Rough figures, taken from calculations and perturbed at random.

Within the approximate r2SCAN approximation, the impurity segregation energy (interface minus bulk Si0.5Ge0.5) for the Si0.5Ge0.5/Si(110) heterojunction with N on an interfacial Ge or Si site (1.19×10¹⁴ per cm²) (remark: another sort of site lies lower; the alloy is an ordered stand-in) takes the value 0.0 eV.
Approximate HSE06 predicts the E(impurity at interface) − E(impurity in bulk Ge) for S_Ge at the GaAs/Ge(110) heterointerface (1.46×10¹⁴ per cm²) (remark: another sort of site lies lower) to be -0.52 eV.
Result for C replacing As at the interface between In0.5Al0.5As and the In0.5Ga0.5As(001) substrate (1.44×10¹⁴ per cm²), approximate HSE06 level, impurity segregation energy (interface minus bulk In0.5Al0.5As): about -0.07 eV.
The predicted impurity segregation energy (interface minus bulk GaAs) for Se replacing As at the interface between Al0.5Ga0.5As and the GaAs(001) substrate (1.56×10¹⁴ per cm²), using approximate HSE06, is -0.09 eV.
With approximate r2SCAN, the impurity segregation energy (interface minus bulk Si0.75Ge0.25) for the Si0.75Ge0.25/Si(001) heterojunction with B on an interfacial Ge or Si site (0.84×10¹⁴ per cm²) (remark: the alloy is an ordered stand-in) is about 0.02 eV.
According to approximate r2SCAN, the impurity segregation energy (interface minus bulk Si0.25Ge0.75) for H as an interstitial at the interface of Ge on Si0.25Ge0.75(001) (1.59×10¹⁴ per cm²) (remark: the alloy is an ordered stand-in) equals 0.1 eV.
System: the Ge/Si(110) heterostructure with an interfacial Ge or Si atom replaced by B (1.59×10¹⁴ per cm²); functional: approximate r2SCAN; E(impurity at interface) − E(impurity in bulk Si): about -0.38 eV.
If approximate r2SCAN is used for substitutional Ga on Ge or Si sites at the Ge/Si0.25Ge0.75(001) interface (1.59×10¹⁴ per cm²) (remark: the alloy is an ordered stand-in), the resulting impurity segregation energy (interface minus bulk Si0.25Ge0.75) is -0.12 eV.
For Te replacing P at the interface between In0.5Al0.5P and the In0.5Ga0.5P(001) substrate (1.55×10¹⁴ per cm²), the impurity segregation energy (interface minus bulk In0.5Ga0.5P) expected from approximate HSE06 is -0.04 eV.
Within approximate r2SCAN, the E(impurity at interface) − E(impurity in bulk Si) for Ge_Si at the GaP/Si(001) heterointerface (0.84×10¹⁴ per cm²) comes to -0.09 eV.
For reference, the approximate HSE06 E(impurity at interface) − E(impurity in bulk Ge) for S_Ge at the GaAs/Ge(001) heterointerface (1.55×10¹⁴ per cm²) is about -0.71 eV.
Here the E(impurity at interface) − E(impurity in bulk Si) for the GaP/Si(001) heterojunction with Na incorporated interstitially at the interface (1.69×10¹⁴ per cm²) is given by approximate HSE06 as 0.01 eV.
Approximate HSE06 impurity segregation energy (interface minus bulk GaAs) for substitutional Zn on the Al or Ga site at the Al0.5Ga0.5As/GaAs(001) heterointerface (1.56×10¹⁴ per cm²): 0.0 eV.
The approximate r2SCAN number for the impurity segregation energy (interface minus bulk In0.5Ga0.5As) of substitutional C on the As or P site at the In0.5Ga0.5As/InP(001) heterointerface (0.72×10¹⁴ per cm²) is about -0.01 eV.
If approximate r2SCAN is used for interstitial F at the In0.25Ga0.75N/GaN(0001) interface (2.85×10¹⁴ per cm²), the resulting impurity segregation energy (interface minus bulk GaN) is -0.66 eV.
